Neural-network predictions for known or invented materials.

When AlP(001) covered by HfRu is calculated with ML-r2SCAN with HSE06 band edges (remark: this method failed a lab check), the ΦBn is 0.5 eV. When Ag at an interstitial site in Hf₂NaS₆Sc (C2/m) is calculated with an ML model of the study of a defect (r2SCAN+rVV10, against HSE06's band edges) (remark: further charges may be stable), the E_f(defect) at EF = (EV + EC)/2 for the most favorable chemical potentials is 0.0 eV. When Ag₅FSe₂ (Cm) is calculated with ML-r²SCAN, the estimated band-gap energy is 0.0 eV. We ran ML-r²SCAN on PdScZr (Cmcm) and found that its formation energy per atom is -0.5 eV atom⁻¹. We ran ML-r2SCAN+rVV10 with HSE06 band edges on Cu₂CdSnS₄(001) with a CdBr₂(0001) [4H polytype] overlayer and found that its valence band step from Cu₂CdSnS₄ to CdBr₂ is -2.7 eV. We ran an ML model of a dielectric-dependent hybrid + SOC on β-Al0.25In0.25Ga1.5O3/β-In0.25Ga1.75O3 on β-Al0.5Ga1.5O3(−201) (remark: this method failed a lab check) and found that its conduction band step from β-Al₀.₂₅In₀.₂₅Ga₁.₅O₃ to β-In₀.₂₅Ga₁.₇₅O₃ is -0.2 eV. When GeSe(001) grown on HoTl(110), lattice match 4 is calculated with ML-r2SCAN+rVV10 (remark: this method failed a lab check), the work of separation per unit area is 1.5 J m⁻². When a Pt dopant on a Cu site in Cu₃PSe₄ (copper selenophosphate) (I4̄2m) is calculated with ML-r2SCAN with HSE06 band edges (remark: further charges may be stable), the trap level Et − Ev (0/+) is 0.4 eV. We ran ML-r2SCAN with HSE06's shift on amorphous silicon yttrium aluminum oxide (Y/(Si+Y+Al) = 0.29, Al/(Si+Y+Al) = 0.29) (remark: a learned potential made the glass; this method failed a lab check) and found that its estimated Tauc gap is 6.4 eV. We ran ML-r2SCAN with HSE06 band edges on Ti3Cu4 on In2AsP(001) (remark: this method failed a lab check) and found that its ΦBn is -0.1 eV. When HfRuScZn (P4mm) is calculated with ML-r²SCAN, the estimated band-gap energy is 0.0 eV. When a (707̄1) slab of AgCu₃Se₃ (R3̄) is calculated with ML-r²SCAN, the work function is 5.4 eV. We ran ML-r²SCAN on molybdenum in cobalt at 550 K and found that its Gibbs free energy of grain boundary segregation is -0.3 eV. When R-3m TlErS2(0001) on Pnma K2SO4(010) is calculated with ML-r2SCAN+rVV10 with HSE06 band edges (remark: 4f levels left out), the valence band step from K₂SO₄ to TlErS₂ is 3.8 eV. When Ca₂LaN₂Na₅ (P3̄m1) is calculated with ML-r²SCAN, the modulus of rigidity is 8 GPa. When a (001) slab of FeO₄ScZn (Cmcm) is calculated with ML-r²SCAN, the IP is 5.3 eV.